Surrogate-model predictions

Calculations on Se on O's site next to a vacancy of Si in HfSiO4 in I41/amd with ML-hybrid DFT (HSE06) yield an E$_{b}$ ((Se$_\text{O}$–Va$_\text{Si}$)$^{-3}$ formed from Se$_\text{O}^{0}$ + Va$_\text{Si}^{-3}$, > 0 is attractive) of 3.21 eV.
With ML-predicted hybrid DFT (HSE06), we obtain for N on O's site next to interstitial Mn in monoclinic HfO2 in P21/c an E$_{b}$ ((N$_\text{O}$–Mn$_\text{i}$)$^{-1}$ formed from N$_\text{O}^{-1}$ + Mn$_\text{i}^{0}$, > 0 is attractive) of 0.21 eV.
With ML-predicted hybrid DFT (HSE06), we obtain for the (La$_\text{Zr}$ + Li$_\text{i}$) complex in ordered Hf$_{0.5}$Zr$_{0.5}$O$_{2}$ in Pc (modeled as an ordered alloy) an E$_{b}$ ((La$_\text{Zr}$–Li$_\text{i}$)$^{0}$ formed from La$_\text{Zr}^{-1}$ + Li$_\text{i}^{+1}$, > 0 is attractive) of 0.25 eV.
Calculations on the (Be$_\text{i}$ + O$_\text{i}$) complex in silicon-I with ML-estimated hybrid DFT (HSE06) yield an E$_{b}$ (Fermi energy at mid-gap, > 0 is attractive) of 0.74 eV.
With surrogate hybrid DFT (HSE06), we obtain for the (In$_\text{Mg}$ + Mn$_\text{Mg}$) complex in MgO (magnesium oxide) in Fm$\bar{3}$m an E$_{b}$ ((In$_\text{Mg}$–Mn$_\text{Mg}$)$^{+3}$ formed from In$_\text{Mg}^{+1}$ + Mn$_\text{Mg}^{+2}$, > 0 is attractive) of -0.81 eV.
Calculations on the (Be$_\text{B}$ + Nb$_\text{B}$) complex in BN (boron nitride) in F$\bar{4}$3m with estimated hybrid DFT (HSE06) yield an E$_{b}$ (neutral defects, > 0 is attractive) of 4.71 eV.
With surrogate hybrid DFT (HSE06), we obtain for the (Pt$_\text{Si}$ + F$_\text{i}$) complex in 4H-silicon carbide in P6$_{3}$mc an E$_{b}$ ((Pt$_\text{Si}$–F$_\text{i}$)$^{0}$ formed from Pt$_\text{Si}^{-1}$ + F$_\text{i}^{+1}$, > 0 is attractive) of 1.56 eV.
With surrogate hybrid DFT (HSE06), we obtain for C on O's site next to interstitial K in alpha-Al2O3 in R-3c an E$_{b}$ ((C$_\text{O}$–K$_\text{i}$)$^{+5}$ formed from C$_\text{O}^{+4}$ + K$_\text{i}^{+1}$, > 0 is attractive) of -0.88 eV.
Calculations on the (Mn$_\text{Ga}$ + Mn$_\text{Zn}$) complex in InGaZnO$_{4}$ (IGZO) in P2/m (modeled as an ordered alloy) with ML-hybrid DFT (HSE06) yield an E$_{b}$ ((Mn$_\text{Ga}$–Mn$_\text{Zn}$)$^{+2}$ formed from Mn$_\text{Ga}^{+1}$ + Mn$_\text{Zn}^{+1}$, > 0 is attractive) of -0.08 eV.
With surrogate hybrid DFT (HSE06), we obtain for the (C$_\text{N}$ + O$_\text{i}$) complex in wurtzite gallium nitride an E$_{b}$ ((C$_\text{N}$–O$_\text{i}$)$^{-1}$ formed from C$_\text{N}^{-1}$ + O$_\text{i}^{0}$, > 0 is attractive) of 0.52 eV.
Calculations on the (Si$_\text{Mo}$ + W$_\text{Mo}$) complex in molybdenite (molybdenum disulfide) in P6$_{3}$/mmc with ML-hybrid DFT (HSE06) yield an E$_{b}$ ((Si$_\text{Mo}$–W$_\text{Mo}$)$^{-2}$ formed from Si$_\text{Mo}^{-2}$ + W$_\text{Mo}^{0}$, > 0 is attractive) of -0.17 eV.
Calculations on Zn on Ge's site next to interstitial Cr in diamond-cubic Ge in Fd-3m with ML-predicted hybrid DFT (HSE06) yield an E$_{b}$ ((Zn$_\text{Ge}$–Cr$_\text{i}$)$^{-1}$ formed from Zn$_\text{Ge}^{-2}$ + Cr$_\text{i}^{+1}$, > 0 is attractive) of 0.87 eV.
Calculations on Y on Si's site next to interstitial Cl in Si2N2O in Cmc21 with surrogate hybrid DFT (HSE06) yield an E$_{b}$ (Fermi energy at the conduction band edge, > 0 is attractive) of -0.05 eV.
Calculations on the (Ta$_\text{In}$ + C$_\text{i}$) complex in bixbyite indium oxide with estimated hybrid DFT (HSE06) yield an E$_{b}$ ((Ta$_\text{In}$–C$_\text{i}$)$^{+4}$ formed from Ta$_\text{In}^{+2}$ + C$_\text{i}^{+2}$, > 0 is attractive) of -1.21 eV.
Calculations on the (In$_\text{Si}$ + Cr$_\text{i}$) complex in β-silicon nitride with surrogate hybrid DFT (HSE06) yield an E$_{b}$ (Fermi energy at the valence band edge, > 0 is attractive) of 1.53 eV.
Calculations on Zr on Ga's site next to interstitial F in beta-Ga2O3 in C2/m with ML-estimated hybrid DFT (HSE06) yield an E$_{b}$ (Fermi level at the host's own trapped hole's level, > 0 is attractive) of 0.12 eV.
Calculations on the (As$_\text{Si}$ + K$_\text{i}$) complex in α-quartz silica in P3$_{2}$21 with surrogate hybrid DFT (HSE06) yield an E$_{b}$ ((As$_\text{Si}$–K$_\text{i}$)$^{+1}$ formed from As$_\text{Si}^{0}$ + K$_\text{i}^{+1}$, > 0 is attractive) of 0.41 eV.
Calculations on the (Nb$_\text{Y}$ + P$_\text{Y}$) complex in cubic yttrium oxide with surrogate hybrid DFT (HSE06) yield an E$_{b}$ ((Nb$_\text{Y}$–P$_\text{Y}$)$^{+1}$ formed from Nb$_\text{Y}^{+1}$ + P$_\text{Y}^{0}$, > 0 is attractive) of 0.83 eV.
With ML-predicted hybrid DFT (HSE06), we obtain for the (K$_\text{Ga}$ + Si$_\text{Ga}$) complex in zinc-blende gallium arsenide in F$\bar{4}$3m an E$_{b}$ ((K$_\text{Ga}$–Si$_\text{Ga}$)$^{0}$ formed from K$_\text{Ga}^{-1}$ + Si$_\text{Ga}^{+1}$, > 0 is attractive) of 0.62 eV.
Calculations on the (C$_\text{O}$ + Sc$_\text{Sn}$) complex in tetragonal tin monoxide with ML-estimated hybrid DFT (HSE06) yield an E$_{b}$ ((C$_\text{O}$–Sc$_\text{Sn}$)$^{-1}$ formed from C$_\text{O}^{0}$ + Sc$_\text{Sn}^{-1}$, > 0 is attractive) of 0.05 eV.
With ML-estimated hybrid DFT (HSE06), we obtain for the (Be$_\text{Zr}$ + N$_\text{O}$) complex in baddeleyite (zirconia) an E$_{b}$ ((Be$_\text{Zr}$–N$_\text{O}$)$^{0}$ formed from Be$_\text{Zr}^{-2}$ + N$_\text{O}^{+2}$, > 0 is attractive) of 2.21 eV.
Calculations on Ga on P's site next to Ta on In's site in zinc-blende InP in F-43m with ML-hybrid DFT (HSE06) yield an E$_{b}$ (neutral defects, > 0 is attractive) of 2.08 eV.
With ML-estimated hybrid DFT (HSE06), we obtain for the (Ag$_\text{Ti}$ + Hf$_\text{Ti}$) complex in antiferrodistortive strontium titanate an E$_{b}$ ((Ag$_\text{Ti}$–Hf$_\text{Ti}$)$^{-1}$ formed from Ag$_\text{Ti}^{-1}$ + Hf$_\text{Ti}^{0}$, > 0 is attractive) of -0.03 eV.
Calculations on the (Fe$_\text{W}$ + Va$_\text{W}$) complex in 2H-tungsten disulfide with surrogate hybrid DFT (HSE06) yield an E$_{b}$ (Fermi energy at the valence band edge, > 0 is attractive) of 0.38 eV.
Calculations on the (N$_\text{S}$ + Va$_\text{Zn}$) complex in sphalerite (zinc sulfide) with surrogate hybrid DFT (HSE06) yield an E$_{b}$ ((N$_\text{S}$–Va$_\text{Zn}$)$^{+2}$ formed from N$_\text{S}^{+1}$ + Va$_\text{Zn}^{+1}$, > 0 is attractive) of 1.76 eV.
With ML-hybrid DFT (HSE06), we obtain for Br on Te's site next to S on Te's site in zinc-blende CdTe in F-43m an E$_{b}$ (neutral defects, > 0 is attractive) of 0.09 eV.
With ML-hybrid DFT (HSE06), we obtain for the (Sr$_\text{Al}$ + Ta$_\text{Al}$) complex in wurtzite aluminum nitride in P6$_{3}$mc an E$_{b}$ ((Sr$_\text{Al}$–Ta$_\text{Al}$)$^{+1}$ formed from Sr$_\text{Al}^{-1}$ + Ta$_\text{Al}^{+2}$, > 0 is attractive) of 1.25 eV.
Calculations on the (Ba$_\text{Cu}$ + K$_\text{i}$) complex in cuprite (cuprous oxide) with ML-estimated hybrid DFT (HSE06) yield an E$_{b}$ (neutral defects, > 0 is attractive) of -0.43 eV.
Calculations on the (Hf$_\text{Ga}$ + S$_\text{As}$) complex in CuAu-type In$_{0.5}$Ga$_{0.5}$As (modeled as an ordered alloy) with ML-hybrid DFT (HSE06) yield an E$_{b}$ ((Hf$_\text{Ga}$–S$_\text{As}$)$^{+2}$ formed from Hf$_\text{Ga}^{+1}$ + S$_\text{As}^{+1}$, > 0 is attractive) of -0.3 eV.
With ML-estimated hybrid DFT (HSE06), we obtain for the (C$_\text{Al}$ + Cu$_\text{Al}$) complex in cubic aluminum arsenide an E$_{b}$ ((C$_\text{Al}$–Cu$_\text{Al}$)$^{-1}$ formed from C$_\text{Al}^{+1}$ + Cu$_\text{Al}^{-2}$, > 0 is attractive) of 0.9 eV.
Calculations on the (Te$_\text{O}$ + C$_\text{i}$) complex in hexagonal lanthanum oxide with ML-estimated hybrid DFT (HSE06) yield an E$_{b}$ ((Te$_\text{O}$–C$_\text{i}$)$^{-2}$ formed from Te$_\text{O}^{0}$ + C$_\text{i}^{-2}$, > 0 is attractive) of 0.61 eV.
With ML-hybrid DFT (HSE06), we obtain for Li on Ti's site next to P on Ti's site in anatase TiO2 in I41/amd an E$_{b}$ ((Li$_\text{Ti}$–P$_\text{Ti}$)$^{-2}$ formed from Li$_\text{Ti}^{-3}$ + P$_\text{Ti}^{+1}$, > 0 is attractive) of 0.69 eV.